Machine-learning estimates for real and hypothetical materials:

an ML model of the study of a defect (r2SCAN, against HSE06's band edges) gives Na vacancy in Na2MgAsF (P4/nmm) (remark: further charges may be stable) a ΔEf of the defect at midgap under optimal growth conditions for its formation of 0.27 eV.
ML-r2SCAN+rVV10 predicts that the trirutile MgTa2O6 (100)/rhombohedral InSe (0001) interface (remark: this method failed a lab check) has a work of separation of 0.20 J/m².
ML-r2SCAN+rVV10 with HSE06 band edges predicts that monoclinic TiO (001) deposited on triclinic HfZrO4 (001) [baddeleyite (001)] (remark: this method failed a lab check) has an n-SBH of 0.80 eV.
ML-r2SCAN+U+rVV10 gives Cu7RuP8O32 (C2/m) an estimated bandgap of 0.21 eV.
an ML model of a learned potential gives amorphous Mg45La29Y20Si6 oxide a mass density (ρ) of 4.65 g cm⁻³.
ML-DFT (r2SCAN) gives MnRh4Zn5 (C2/m) a formation enthalpy of -0.43 eV atom⁻¹.
ML-r2SCAN with HSE06's shift gives amorphous La88Si12 oxynitride with 23% N (remark: a learned potential made the glass; this method failed a lab check) an estimated Tauc gap of 3.27 eV.
ML-DFT (r2SCAN) predicts that a CaNi electrode on amorphous ZrO2 (remark: a learned potential made the glass) has an unrelaxed work of adhesion of 2.80 J/m².
ML-r2SCAN+rVV10 gives the cubic ScAuSn (110)/tetragonal TiH2 (101) interface (remark: this method failed a lab check) a work of separation of 1.94 J/m².
ML-DFT (r2SCAN) predicts that SmCo4B4 (P42/n) (remark: 4f levels left out) has an estimated bandgap of 0.00 eV.
ML-r2SCAN+rVV10 with HSE06 band edges gives orthorhombic MgGeN2 (010) on an orthorhombic CsPbBr3 (010) substrate, fit 2 a hole barrier from MgGeN2 into CsPbBr3 of -1.39 eV.
ML-r2SCAN+rVV10 predicts that P63/mmc Ta4AlC3(0001) on Cmc21 Ca3Ti2O7(110) (remark: this method failed a lab check) has a work of separation of 2.11 J/m².
ML-r2SCAN with HSE06 band edges gives Fe on the Zn site (FeZn) in NaZnP (P4/nmm) (remark: further charges may be stable) a (0/-) thermodynamic transition level above the valence band edge of 1.34 eV.
ML-r2SCAN with HSE06's shift gives silicon sodium magnesium oxide glass (Si0.52Na0.26Mg0.22O1.39) (remark: a learned potential made the glass; this method failed a lab check) an estimated Tauc gap of 5.73 eV.
ML-r2SCAN+rVV10 with HSE06 band edges gives ML SnS/VTe2 (remark: this method failed a lab check) an n-SBH of 1.61 eV.
ML-r2SCAN+rVV10 predicts that the cubic Mg2Sn (111)/orthorhombic SrGd2O4 (100) interface (remark: this method failed a lab check) has a work of separation of 1.04 J/m².